Estimates for ideal, clean interfaces

ML-r²SCAN+rVV10 run on orthorhombic ScAlN2(100) [wurtzite (11-20)]/spinel zinc chromite (111) stack finished: work of separation = 2.3 J/m²
ML-r²SCAN+rVV10 run on P42/mnm RuO2(100) on R-3m RbLuS2(10-14) (remark: this method failed a lab check: work of separation) finished: work of separation = 1.2 J/m²
ML-r²SCAN+rVV10 run on fluorite-type praseodymium dihydride (110)/chalcopyrite silver gallium telluride (101) stack (remark: this method failed a lab check: work of separation) finished: work of separation = 1.3 J/m²
ML-r²SCAN+rVV10 run on B2 YAg(110)/bcc vanadium(111) stack finished: work of separation = 3.1 J/m²
ML-r²SCAN+rVV10 run on hexagonal rhenium(0001)/tetragonal trinickel phosphide (110) stack finished: work of separation = 3.7 J/m²
ML-r²SCAN+rVV10 run on MAX-phase Ti2AlN(0001)/AlB2-type ytterbium disilicide (11-20) stack finished: work of separation = 3.2 J/m²
ML-r²SCAN+rVV10 run on tetragonal chromium dioxide (101)/γ′-Cu3Al(100) stack finished: work of separation = 2.5 J/m²
ML-r²SCAN+rVV10 run on tetragonal Mo5Ge3(101)/cubic rubidium selenide (111) stack (remark: this method failed a lab check: work of separation) finished: work of separation = 0.9 J/m²
ML-r²SCAN+rVV10 run on orthorhombic ruthenium diboride (100)/cubic argon(111) stack (remark: this method failed a lab check: work of separation) finished: work of separation = 0.2 J/m²
ML-r²SCAN+rVV10 run on Fm-3m Ag(111) on Fd-3m ZnCr2O4(100) (remark: this method failed a lab check: work of separation) finished: work of separation = 1.2 J/m²
ML-r²SCAN+rVV10 run on P63/mcm Ta5N6(0001) on Im-3m Mo(111) finished: work of separation = 3.5 J/m²
ML-r²SCAN+rVV10 run on delafossite PtCoO2(01-12)/cubic titanium nickel tin (110) stack (remark: this method failed a lab check: work of separation) finished: work of separation = 3.5 J/m²
ML-r²SCAN+rVV10 run on CuZn(110)/diamond-structured carbon(110) interface (remark: this method failed its lab check) finished: work of separation = 3 J/m²
ML-r²SCAN+rVV10 run on Pm-3m LuPd(110) on C2/c Nb2O5(100) (remark: this method failed a lab check: work of separation) finished: work of separation = 2.3 J/m²
ML-r²SCAN+rVV10 run on rhombohedral Bi3Se4(0001)/tetragonal TiGa3(101) stack finished: work of separation = 1.6 J/m²
ML-r²SCAN+rVV10 run on Pm-3m HfIr3(100) on P6/mmm YSi2(10-11) finished: work of separation = 4.8 J/m²
ML-r²SCAN+rVV10 run on hexagonal zirconium(0001)/cubic indium phosphide (111)B stack (remark: this method failed a lab check: work of separation) finished: work of separation = 3.3 J/m²
ML-r²SCAN+rVV10 run on cubic vanadium dihydride (110)/cubic lead selenide (100) stack (remark: this method failed a lab check: work of separation) finished: work of separation = 1.1 J/m²
ML-r²SCAN+rVV10 run on I41/amd TbVO4(100) on F-43m AgI(110) finished: work of separation = 0.5 J/m²
ML-r²SCAN+rVV10 run on tetragonal copper(I) sulfide (100)/tetragonal zinc tin phosphide (110) stack finished: work of separation = 0.9 J/m²
ML-r²SCAN+rVV10 run on P-6m2 WN(0001) on Fd-3m ScNi2(111) finished: work of separation = 6.1 J/m²
ML-r²SCAN+rVV10 run on tetragonal CoGa3(001)/hexagonal tungsten disulfide (0001) stack (remark: this method failed a lab check: work of separation) finished: work of separation = 0.8 J/m²
ML-r²SCAN+rVV10 run on cubic SrHg(110)/cubic boron arsenide (110) stack (remark: this method failed a lab check: work of separation) finished: work of separation = 1.4 J/m²
ML-r²SCAN+rVV10 run on Pm-3m AuZn(111) on Fm-3m Pt(111) finished: work of separation = 3.4 J/m²
ML-r²SCAN+rVV10 run on trigonal lanthanum oxyselenide (0001)/trigonal actinium oxide (0001) stack finished: work of separation = 2 J/m²
ML-r²SCAN+rVV10 run on Pm-3m K3OI(110) on Pn-3m Cu2O(110) finished: work of separation = 1.3 J/m²
ML-r²SCAN+rVV10 run on rhombohedral cadmium cyanamide (11-20)/orthorhombic barium carbonate (101) stack finished: work of separation = 0.9 J/m²
ML-r²SCAN+rVV10 run on trigonal Co2AlSi2(11-20)/fcc palladium(100) stack finished: work of separation = 4.1 J/m²
ML-r²SCAN+rVV10 run on R-3c LaCuO3(10-14) on P21/c La2Si2O7(011) (remark: this method failed a lab check: work of separation) finished: work of separation = 0.9 J/m²
ML-r²SCAN+rVV10 run on hexagonal vanadium diboride (10-12)/cubic iron monosilicide (100) stack (remark: this method failed a lab check: work of separation) finished: work of separation = 4.5 J/m²
ML-r²SCAN+rVV10 run on La(001) on BaO-ended BaSnO3(001) (cubic perovskite structure) (remark: this method failed a lab check: a work of adhesion's change between two substrates) finished: work of separation = 1.3 J/m²
ML-r²SCAN+rVV10 run on Heusler Co2MnGe(111)/hexagonal Ta2AlC(0001) stack finished: work of separation = 5.4 J/m²